# Surrogate-model predictions for real and hypothetical materials

With ML-r²SCAN, we obtain for amorphous SiAlOxNy (Si:Al = 93:7, O:N = 74:26) (remark: a learned potential made the glass) a formation energy per atom of -2.34 eV per atom. Calculations on the (02-21) MnZrSe3 surface (R3c) with ML-r2SCAN+rVV10 yield a surface energy γ of 0.71 J/m². Calculations on CuAlSeS (I212121) (at 300 K) with ML-r²SCAN yield an isotopically pure lattice thermal conductivity of 5.0 W/(m K). With ML-HSE, we obtain for the (010) Ca3P3N7 surface (P2/c) (from the bulk band edges) an ionization potential of 4.42 eV. Calculations on a neutral Ag vacancy defect in AgRuAs (Pnma) (silver chemical potential at its upper limit) with ML-r²SCAN yield an E_form of 0.13 eV. Calculations on TlGe2Bi5Te7S5 (R3) with ML-r2SCAN and r2SCAN+rVV10 yield a static dielectric constant of 46.1. With ML-r2SCAN+rVV10 with HSE06 band edges, we obtain for cubic GaN(100) contacted by L12 HfIr3(110) (remark: this method failed a lab check) an E_c − E_F at the interface of 1.20 eV. Calculations on CuZn(110) on Ca-ended CaTiO3(010) (orthorhombic perovskite structure) with ML-r2SCAN+rVV10 with HSE06 band edges yield an E_c − E_F at the interface of 1.09 eV. Calculations on Pnma PtSi(100) on I-42m Ag2ZnGeS4(001) with ML-r2SCAN+rVV10 with HSE06 band edges (remark: this method failed a lab check) yield an E_c − E_F at the interface of 0.52 eV. With ML-r2SCAN+rVV10, we obtain for Rb and Cd on each other's sites in RbCd2AlSe4 (I-4) (charge: 0) a formation energy of a close antisite pair of 1.75 eV. Calculations on orthorhombic TiGe2(111) on cubic CsCl(110) with ML-r2SCAN+rVV10 (remark: this method failed a lab check) yield a work of separation W_sep of 0.33 J/m². Calculations on Zr(0001) bonded to Sc2Si2O7(110) with ML-r2SCAN+rVV10 with HSE06 band edges yield an E_c − E_F at the interface of 1.36 eV. With ML-r²SCAN, we obtain for the (012) Ta2Co surface (Fmmm) a work function φ of 4.38 eV. With ML-r²SCAN, we obtain for amorphous La0.42Al0.36Si0.16Ta0.06O1.64 (remark: a learned potential made the glass) a formation energy per atom of -3.38 eV per atom. With ML-r²SCAN, we obtain for a neutral O vacancy in Ni2VO4 (Imma) (O-rich) an E_form of 4.23 eV. With ML-r²SCAN, we obtain for Cd7Sb2F20 (P3m1) an electronic part of the relative permittivity (ε_el) of 2.75. Calculations on the (111) surface of RbAlAs2O7 (P-1) (from the bulk band edges) with ML-HSE yield an ionization potential of 8.14 eV. Calculations on RbPm2Ta3I6Br16 (I4/mcm) with ML-r2SCAN+rVV10 yield a hole effective mass m_h* of 2.23 m₀. With an ML model of a dielectric-dependent hybrid + spin-orbit coupling, we obtain for the interface of β-Ga2O3 with β-AlGaO3, (−201) orientation, at the in-plane lattice constant of β-Al0.75In0.5Ga0.75O3 (remark: this method failed a lab check) a valence band offset of β-Ga2O3 with respect to β-AlGaO3 of 0.16 eV. Calculations on Sr2ScZn2TaO8 (P4/mmm) with ML-r²SCAN yield a hole effective mass m_h* of 1.00 m₀. With ML-r2SCAN+U, we obtain for CuTl2CrO6 (C2/c) a bulk modulus of 122 GPa. With ML-r2SCAN+rVV10, we obtain for Cu3Au(111) bonded to MgF2(110) (remark: this method failed a lab check) a work of separation W_sep of 0.54 J/m². Calculations on Sr2GdMg2GaO7 (Ima2) (calculated at 300 K) with ML-r²SCAN yield an isotopically pure lattice thermal conductivity of 2.61 W/(m K). With ML-HSE, we obtain for the (110) surface of Sr2GaSnN3 (P21/c) (from the bulk band edges) an ionization potential of 3.69 eV. With ML-HSE, we obtain for interstitial H in In6WO12 (R-3) (remark: further charges may be stable) a (0/+) level relative to the valence band maximum of 3.61 eV. With ML-r2SCAN+rVV10, we obtain for Na3Eu3In3I2Cl10 (I4/mmm) a hole effective mass m_h* of 30.3 m₀. With ML-r2SCAN with HSE06 band edges, we obtain for a VNi2/AlGaN2(0001) Schottky contact (remark: this method failed a lab check) an E_c − E_F at the interface of 1.58 eV. With ML-r²SCAN, we obtain for amorphous SiPOxNy (Si:P = 79:21, O:N = 8:92) (remark: a learned potential made the glass) a static k value of 8.4. With ML-r2SCAN+rVV10, we obtain for Ca3Pb4S7 (C2/m) a hole effective mass m_h* of 0.46 m₀. Calculations on the interface of InAsP (P content 93.75%) with InGaAs (In content 62.5%), (001) orientation, at the in-plane lattice constant of InP with ML-HSE06 + spin-orbit coupling (remark: this method failed a lab check) yield a conduction band offset of In0.625Ga0.375As with respect to InAs0.0625P0.9375 of -0.36 eV. Calculations on NiAl on Si(110), with segregated P with ML-r2SCAN with HSE06 band edges (remark: this method failed a lab check) yield an E_c − E_F at the interface of 0.35 eV. With ML-r²SCAN, we obtain for Sc2WSi (P42/nbc) a bulk modulus of 116 GPa.